Machine-learning estimates for known or invented materials.

Calculations on a dilute Si solute in W (space group Pm-3n) with ML-DFT-r2SCAN yield a solution energy relative to the elemental solute of 0.19 eV.